Mn2ZrSnO6 in R3, No. 146, 300 K; ML-r2SCAN+U; lattice thermal conductivity κ_l in the absence of isotopic disorder 7 W/(m K)
MgBe2Cl6 in I-42d, No. 122; ML-r²SCAN; average lattice thermal conductivity κ_L at 300 K without isotope scattering (Boltzmann transport equation, r2SCAN) 1.0 W/(m K)
LaNbN3 in Cm, No. 8, 300 K; ML-r²SCAN; lattice thermal conductivity κ_l in the absence of isotopic disorder 7 W/(m K)
Bi2FeInS6 in R3, No. 146, 300 K; ML-r2SCAN+U; lattice thermal conductivity κ_l in the absence of isotopic disorder 1.4 W/(m K)
CuZn3InSe5 in P1, No. 1; ML-r2SCAN+rVV10; average lattice thermal conductivity κ_L at 300 K without isotope scattering (Boltzmann transport equation, r2SCAN) 8 W/(m K)
Ba2H2S in P-3m1, No. 164, 300 K; ML-r2SCAN+rVV10; lattice thermal conductivity κ_l in the absence of isotopic disorder 5 W/(m K)
BeZn4Si4Ge2O9 in P21, No. 4; ML-r²SCAN; average lattice thermal conductivity κ_L at 300 K without isotope scattering (Boltzmann transport equation, r2SCAN) 7 W/(m K)
CaLaVFe3Ni3O12 in Pc, at 300 K; ML-r2SCAN+U; lattice thermal conductivity κ_l in the absence of isotopic disorder 4 W/(m K)
SrTa2O4 in Pmmn, at 300 K; ML-r²SCAN; lattice thermal conductivity κ_l in the absence of isotopic disorder 21 W/(m K)
Zn2HgTe3 in Imm2, No. 44, temperature: 300; ML-r2SCAN+rVV10; average lattice thermal conductivity κ_L at 300 K without isotope scattering (Boltzmann transport equation, r2SCAN) 2.3 W/(m K)
Sc4C3 in I-43d, No. 220; ML-r²SCAN; average lattice thermal conductivity κ_L at 300 K without isotope scattering (Boltzmann transport equation, r2SCAN) 11 W/(m K)
Bi8V7MoO32 in P4/mmm, No. 123, 300 K; ML-r²SCAN; lattice thermal conductivity κ_l in the absence of isotopic disorder 1.5 W/(m K)
La4Zr2MoO13 in C2/c, No. 15, 300 K; ML-r²SCAN; lattice thermal conductivity κ_l in the absence of isotopic disorder 2.2 W/(m K)
Tb2B4O9 in P-1; ML-r²SCAN; average lattice thermal conductivity κ_L at 300 K without isotope scattering (Boltzmann transport equation, r2SCAN) 6 W/(m K)
Mg2RhPtO6 in P21/c, at 300 K; ML-r2SCAN+U; lattice thermal conductivity κ_l in the absence of isotopic disorder 9 W/(m K)
Tl2ZrO3 in Pnma, No. 62, temperature: 300; ML-r²SCAN; average lattice thermal conductivity κ_L at 300 K without isotope scattering (Boltzmann transport equation, r2SCAN) 1.2 W/(m K)